Estimates, from a fitted model

Each compound, then its ML-estimated average volume per atom [Å^3]
Na2GdO3, 13.9
V2GaN, 11.7
TeIrCl, 23
K4B9Se9, 23
Ti9Zn6Sb16, 21
SrHo2Ti4O12, 11.7
ScOs5Se3, 16.7
Sr2Sc2Ge4O13 (No. 11), 13.3
SnC10I2O10F2, 18.0
As2TeF14, 15.0
RbHgAsSe3, 30
La4Mo2Se11, 25
Sr2Te2P3O14, 14.0
Ni4OF6 (No. 137), 10.7
Ba2SrMgGa2F14, 13.6
FeGaGe, 14.4
TiTeS, 23
In4CuSi2H2O2, 18.0
Sc6FeSb2ClO14, 12.6
PrP4Pb14IO25, 16.9
KCl2, 30
ZnGa2Cl8, 28
AlCoF5, 11.5
Hg3GeBr2 (No. 70), 29
Cd12V, 21
Hf5Lu4Co2, 22
AgAs3W2O13, 13.6
MnAlNiO4, 9.9
Cs2PCSe2F5O, 23
NdRb2NaB2O6, 14.7
YbFeTeO6, 11.9
VBaSO5F, 13.7